Neural-network predictions for possibly hypothetical materials (not first-principles results).

When the barium strontium manganese fluoride BaSrMnF₆ [P-31c] is calculated with ML-r2SCAN+U (remark: without LO-TO splitting), the ω_max(Γ) is 422 cm-1.

We ran ML-r2SCAN with HSE06 band edges on interstitial Cd in CaCdW2O8 [I-4] (remark: further charges may be stable) and found that its (+/0) donor level above the valence band is 3.99 eV.

When ordered ZnTe₀.₂₅S₀.₇₅ [R3m] is calculated with ML-HSE06+D3, the ΔE_f is -0.80 eV atom⁻¹.

When a-InSeS (atomic ratio In:Se:S = 35:49:16) is calculated with ML-DFT-r2SCAN (remark: a learned potential made the glass), the dielectric constant κ (static) is 17.9.

When the IrSn/diamond(001) metal-semiconductor junction is calculated with ML-r2SCAN with HSE06 band edges (remark: this method failed a lab check), the n-type Schottky barrier is 4.64 eV.

When the iron(110)–tetragonal zirconia-structured hafnium oxide (001) interface is calculated with ML-r2SCAN+rVV10 with HSE06 band edges, the n-type Schottky barrier is 1.85 eV.

We ran ML-DFT-HSE06 on FHfKS₂ [P2₁/m] and found that its predicted VBM–CBM gap is 2.75 eV.

We ran ML-r2SCAN with hybrid band edges on gallium nitride covered by amorphous Si₀.₈In₀.₂O₁.₁₆N₀.₅ (remark: a learned potential made the glass; this method failed a lab check) and found that its conduction-edge offset (barrier for electrons) is 1.47 eV.

We ran ML-DFT-r2SCAN on the crystalline molybdenum monocarbide–amorphous hafnium silicate interface (remark: a learned potential made the glass) and found that its work of adhesion W_ad for rigid separation is 0.88 J/m2.

When silicon covered by amorphous Al₀.₈Ti₀.₂O₁.₆ is calculated with ML-r2SCAN with hybrid band edges (remark: a learned potential made the glass; this method failed a lab check), the conduction-edge offset (barrier for electrons) is 0.95 eV.

When intermetallic Sc₅NiPd₃Au₆ [C2/m] is calculated with ML-DFT-r2SCAN, the bulk elastic modulus is 134 GPa.

When a substitutional H impurity at the O site in HfMo₂O₈ (hafnium molybdate) [C2/c] (at the allowed chemical potentials that minimize its formation energy) is calculated with ML-r2SCAN with HSE06 band edges (remark: further charges may be stable), the formation energy for E_F in the middle of the band gap is 0.39 eV.

When a-GaGeTe (atomic ratio Ga:Ge:Te = 50:31:19) is calculated with ML-r2SCAN+D3 (remark: a learned potential made the glass), the ΔE_f is -0.20 eV atom⁻¹.

We ran ML-HSE06 + spin-orbit coupling on In0.1875Ga0.8125Sb/MgSe0.9375Te0.0625 on GaSb(001) (remark: this method failed a lab check) and found that its conduction-band edge of the second layer above that of the first layer is 0.44 eV.

We ran ML-DFT-r2SCAN on TiBi2H [R3m] and found that its shear modulus is 14.8 GPa.

When the (21-30) surface of ScPd3B2 [P6/mmm] is calculated with ML-DFT-r2SCAN, the surface formation energy is 1.54 J/m2.

When the largely disordered Ca₃Sc–amorphous hafnium oxide interface is calculated with ML-DFT-r2SCAN (remark: a learned potential made the glass), the work of adhesion W_ad for rigid separation is 3.51 J/m2.

We ran ML-r2SCAN+rVV10 on single-layer bismuth selenide/zinc(10-10) and found that its work of adhesion W_adh for rigid separation is 0.42 J/m2.

We ran ML-r2SCAN+U and HSE06 on RbV(SO4)2 [R-3] and found that its high-frequency dielectric constant ε_∞ is 2.66.

We ran ML-DFT-r2SCAN on Ta5Nb2Pt6 [Cmm2] and found that its intraband plasma frequency is 3.71 eV.

We ran ML-r2SCAN+rVV10 with HSE06 band edges on the rhombohedral aluminum fluoride (10-14)/cubic magnesium silicide (110) heterojunction and found that its valence-band edge of the film above that of the substrate is -7.25 eV.

When the CuAu(101)–Al-terminated lithium aluminate (101) interface is calculated with ML-r2SCAN+rVV10 (remark: this method failed a lab check), the work of separation is 1.16 J/m2.

We ran ML-DFT-r2SCAN on HgLi₇Mo₂NbO₁₃ [Cm] (remark: without LO-TO splitting) and found that its ω_max(Γ) is 905 cm-1.

When the barium cadmium hafnium oxide BaCdHfO₄ [Pnma] is calculated with ML-DFT-r2SCAN, the effective mass of electrons is 0.44 m_0.

When the Ga–Mn exchange defect in intermetallic Mn₃Ga [P6₃/mmc] (charge: 0) is calculated with ML-DFT-r2SCAN, the defect formation energy E_form of a closely spaced antisite pair is 0.60 eV.

When Ag₈Al₇Cd₁₆S₃₂Sb [I-42m] is calculated with ML-r2SCANh, the predicted VBM–CBM gap is 1.63 eV.

When GaIn4As5 [P21] is calculated with ML-DFT-HSE06, the predicted VBM–CBM gap is 0.63 eV.

When a substitutional K impurity at the Ba site in BaCO₃ (barium carbonate) [Pnma] is calculated with ML-r2SCAN with HSE06 band edges (remark: further charges may be stable), the (0/−) acceptor level above the valence band is 1.53 eV.

When the (2 0 3) surface of Sr₂SiO₄ (distrontium silicate) [Pnma] is calculated with ML-DFT-r2SCAN, the ionization potential (IP) is 4.63 eV.

We ran ML-DFT-r2SCAN on MgTlSbTeBr4 [Ia-3] and found that its predicted VBM–CBM gap is 1.76 eV.

When amorphous As46Y45Ta9 oxide is calculated with ML-DFT-HSE06 (remark: a learned potential made the glass), the predicted electronic band gap taking tail states into account is 4.89 eV.

When a-GeSiSeS (atomic ratio Ge:Si:Se:S = 30:11:26:33) is calculated with ML-r2SCAN+rVV10 (remark: a learned potential made the glass), the density ρ is 3.49 g/cm^3.